Estimates, from a fitted model

# ML-estimated enthalpy of formation from the elements [eV atom⁻¹]; ML-estimated hardness [gigapascals]; ML-estimated Debye characteristic temperature [K]; ML-estimated bulk modulus [GPa]; ML-estimated temperature of fusion [K]
La₂Ge₂PtS₆: -1.4 3.2 274 68 1437
Pr3Ca: -0.05 0.60 154 24.1 1046
Ga₂GeO₅ (Pnnm, orthorhombic): -2.2 9 528 128 1694
Co₂N₆: 0.52 8 533 107 845
Se₅Au₆: -0.01 0.9 129 34.5 800
LiP₂Fe₂: -0.62 6.1 469 85 1421
Li₂La₄O₇: -3.4 6.0 391 104 1891
Ni₄Sb₃: -0.28 4.9 308 125 1279